Machine-learning estimates for known or invented materials:

Compound & Space group & Theory & Estimated VBM–CBM gap [eV] \\
\hline
Re3GeAs6 & I4/mmm & ML-HSE06 & 0.17 \\
Ca8Si2Bi2SeS9 & P1 & ML-HSE06 & 1.16 \\
Al15Ag16SbS8Se24 & P1 & ML-HSEsol & 2.06 \\
Co2Mn3MgO6 & P-1 & ML-HSE06 & 2.54 \\